Surrogate-model predictions for known or invented materials (not calculations).

Within ML-r2SCAN+rVV10, Fm-3m MgSe(100) on R-3 ZnSnF6(01-12) is found to have a minimum interfacial distance of 1.97 angstrom.
Within ML-r²SCAN, LuYO<sub>4</sub> in C2/c is found to have a sub-bandgap reflectance of 0.112.
Within ML-r²SCAN, Zr<sub>3</sub>Cu<sub>4</sub>Zn<sub>4</sub> in Immm is found to have an arithmetic mean of the phonon frequencies of 154 cm^-1.
Y<sub>9</sub>Ga<sub>8</sub>Ir<sub>16</sub>Pd<sub>9</sub> in P2<sub>1</sub>/c was studied in ML-r²SCAN, where its ρλ equals 25.6 ×10⁻¹⁶ Ω m².
Ta<sub>3</sub>Ge<sub>4</sub>H<sub>13</sub>C<sub>12</sub>O in C2/m was studied in ML-HSE06, where its predicted band gap with SOC equals 1.95 eV.
ordered Ba<sub>0.5</sub>Sr<sub>0.5</sub>RaTe<sub>2</sub> in Pnnn was studied in ML-r²SCAN, where its vibrational Helmholtz energy A<sub>vib</sub> at 600 K equals -270 meV per atom.
Within ML-r²SCAN, Sn<sub>8</sub>Ge in I4/mmm is found to have a C<sub>12</sub> of 33 GPa.
Within ML-r²SCAN, ScAlTiO<sub>5</sub> in Cm is found to have a m<sub>e</sub>*[001] of 3.3 m₀.
Within ML-HSE06, Na<sub>5</sub>Ho<sub>4</sub>Zr<sub>4</sub>O<sub>16</sub>F in I-4 (remark: 4f levels left out) is found to have a predicted min. direct gap of 5.71 eV.
Within ML-r2SCAN+rVV10 and r2SCAN, ZrP₂RhCl₂O₈F₄ in P1̄ is found to have a polaron-renormalized electron effective mass of 6.2 m₀.
Fe<sub>5</sub>Pd<sub>4</sub>Pt in P6/mmm was studied in ML-r²SCAN, where its R<sub>min</sub> at the reflectivity dip equals 56.1 %.
Within ML-r²SCAN, Ca<sub>4</sub>FeW<sub>2</sub>NO<sub>11</sub> in P2<sub>1</sub>/c is found to have an average acoustic velocity of 4.13 km s⁻¹.
FrSnBr<sub>3</sub> in Pm-3m was studied in ML-r2SCAN + SOC, where its spin-splitting energy ΔE (CB) equals 0.0 meV.
Within ML-r²SCAN, Ti<sub>2</sub>Ni<sub>2</sub>BiSb in I-42d is found to have a width of the largest phonon bandgap of 14 cm^-1.
Within ML-r2SCAN + SOC, AgGaI<sub>3</sub> in P2<sub>1</sub>/m is found to have a linear-in-k valence-band spin-splitting parameter of 0.0000 eV Å.
YCuO<sub>3</sub> in Pbcm (T/K = 300) was studied in ML-r²SCAN, where its median phonon MFP for thermal transport equals 63 nm.
BaGa<sub>6</sub>Cu<sub>3</sub>Si<sub>6</sub>Ni<sub>3</sub> in P4mm was studied in ML-r²SCAN, where its luminous transmittance T<sub>lum</sub> for a 10 nm thin film equals 16.5 %.
Within ML-r²SCAN, IrRuTe<sub>4</sub> in P2<sub>1</sub>/c is found to have a C<sub>abs</sub>/V of a small sphere in water (400–700 nm) of 7.58 μm²/μm³.
Within ML-r²SCAN, Mg3Ge2Si3 in P-62m is found to have a 450 nm reflectance of 60.3 %.
CuNiMnS<sub>4</sub> in Imma was studied in ML-r²SCAN, where its absorptive part of the interband relative permittivity at 0.75 eV equals 18.7.
MgPd<sub>9</sub>P<sub>2</sub> in P4/mmm was studied in ML-r²SCAN, where its density of states at the Fermi level equals 0.425 per eV per atom.
Within ML-r²SCAN, Ca<sub>18</sub>Tl<sub>2</sub>Fe<sub>6</sub>Te<sub>18</sub>Ir<sub>3</sub> in Amm2 is found to have a min. plasma freq. of 0.18 eV.
BeGeAs<sub>2</sub> in Pna2<sub>1</sub> was studied in ML-HSE06, where its calculated density equals 4.83 g/cm³.
amorphous B<sub>0.58</sub>Ti<sub>0.42</sub> was studied in ML-r²SCAN (remark: a learned potential made the glass), where its mean bond length ⟨d⟩ equals 2.404 angstrom.
Fd-3m Lu2Ti2O7(110) on I-42m Cu2CdSnS4(001), fit 2 was studied in ML-r2SCAN+rVV10, where its minimum interfacial distance equals 1.99 angstrom.
KFe<sub>12</sub>As<sub>6</sub> in P-31m was studied in ML-r²SCAN, where its volume equals 15.9 Å3/atom.
Within ML-r²SCAN, CaCuZn5 in P4/mmm is found to have an absorptive part of the interband relative permittivity at 0.75 eV of 54.
K<sub>2</sub>Y<sub>6</sub>Sb<sub>5</sub>Rh<sub>3</sub>S<sub>4</sub>O<sub>37</sub> in P4/nmm was studied in ML-r2SCAN and r2SCAN+rVV10, where its clamped-ion polarisability equals 57.9 Å³ per formula unit.
Within ML-r2SCAN+rVV10, KScTe<sub>4</sub> in P4/nbm is found to have a predicted min. direct gap of 0.98 eV.
Rb<sub>2</sub>Dy<sub>4</sub>O<sub>7</sub> in P-31m was studied in ML-r²SCAN, where its cohesive energy (E<sub>coh</sub>) equals 6.24 eV per atom.
the Ta(110)–WSi-terminated W<sub>5</sub>Si<sub>3</sub>(110) interface was studied in ML-r2SCAN+rVV10 (remark: this method failed a lab check), where its min(W<sub>sep</sub>, 2γ_metal) equals 5.1 J/m2.
BaMn3O(PO4)3 in P21/m was studied in ML-r2SCAN+U, where its splitting between the top valence band and the next same-spin band equals 0.009 eV.